Neural-network predictions for real and hypothetical materials

Task: estimate the ML-HSE06 + SOC result for the GaSb–In0.625Al0.375As0.75Sb0.25 heterointerface on a (001) GaAs substrate (remark: this method failed a lab check).
Answer: valence band lineup (GaSb measured from In0.625Al0.375As0.75Sb0.25) 0.72 eV

Task: estimate the ML-HSE06 + SOC result for the GaAs–InxGa1−xAs (x = 0.625) heterointerface on a (001) GaAs substrate (remark: this method failed a lab check).
Answer: valence band lineup (GaAs measured from In0.625Ga0.375As) -0.23 eV

Q: What does ML-HSE06 + SOC give for AlAs0.75P0.25/Al0.6875Ga0.3125As on AlAs(001) (remark: this method failed a lab check)?
A: The valence band lineup (AlAs0.75P0.25 measured from Al0.6875Ga0.3125As) is -0.27 eV.

Q: What does ML-HSE06 + SOC give for the GaSb–In0.125Al0.875As0.125Sb0.875 heterointerface on a (001) InAs substrate (remark: this method failed a lab check)?
A: The valence band lineup (GaSb measured from In0.125Al0.875As0.125Sb0.875) is 0.43 eV.

Task: estimate the ML-HSE06 + SOC result for the Ge–Si1−xGex (x = 0.71875) heterointerface on a (001) Si0.71875Ge0.28125 substrate (remark: this method failed a lab check).
Answer: valence band lineup (Ge measured from Si0.28125Ge0.71875) 0.30 eV

Q: What does ML-HSE06 + SOC give for the InxAl1−xP (x = 0.375)–GaAs heterointerface on a (001) Al0.25Ga0.75P substrate (remark: this method failed a lab check)?
A: The valence band lineup (In0.375Al0.625P measured from GaAs) is -0.90 eV.

Task: estimate the ML-HSE06 + SOC result for the Hg0.125Zn0.4375Cd0.4375S0.4375Te0.5625–GaAs1−xSbx (x = 0.5) heterointerface on a (001) InP substrate (remark: this method failed a lab check).
Answer: valence band lineup (Hg0.125Zn0.4375Cd0.4375S0.4375Te0.5625 measured from GaAs0.5Sb0.5) -0.61 eV

Q: What does ML-HSE06 + SOC give for the InxGa1−xAs (x = 0.8125)–CdS1−xSex (x = 0.4375) heterointerface on a (001) InAs substrate (remark: this method failed a lab check)?
A: The valence band lineup (In0.8125Ga0.1875As measured from CdS0.5625Se0.4375) is 0.98 eV.